ML-r2SCAN+rVV10 gives the TlIn<sub>2</sub>I<sub>3</sub> (0001) surface [P-3m1] (from the bulk band edges) an ionisation energy of 4.58 eV.
ML-HSE06 gives the (010) surface of Lu2SiS5 [P21/c] (from the bulk band edges) an ionisation energy of 7.07 eV.
ML-r2SCAN gives the (001) surface of KNaSnSi3As6 [C2/c] (from the bulk band edges) an ionisation energy of 3.78 eV.
ML-HSE06 predicts that the (001) surface of Ba3CaZnSn3O8 [Pmmn] (from the bulk band edges) has an ionisation energy of 4.44 eV.